Approximate values from a learned model for real and hypothetical materials (not simulated directly):

When rhombohedral PdCoO2(01-15) on trigonal Pr2O2S(0001) is calculated with ML-r2SCAN+rVV10 with HSE06 band edges (remark: this method failed a lab check; 4f levels left out), the electron Schottky barrier is 1.97 eV.
When amorphous Al2O3-GeO2-SiO2-SrO (32.7 mol% SiO2, 25.8 mol% Al2O3 and 5 mol% SrO, balance GeO2) is calculated with ML-r2SCAN with HSE06's shift (remark: a learned potential made the glass; this method failed a lab check), the estimated Tauc gap is 5.10 eV.
We ran an ML model of a dielectric-dependent hybrid with spin–orbit coupling on K0.5Na0.5NbO3/PbTiO3 on BiGa0.75Sc0.25O3(001) (remark: this method failed a lab check) and found that its conduction band offset E_c(PbTiO3) − E_c(K0.5Na0.5NbO3) is 0.46 eV.
We ran ML-HSE06 on the (0 1 0) surface plane of Li5MnO4 (Pmn2_1) (from the bulk band edges) and found that its IP is 4.66 eV.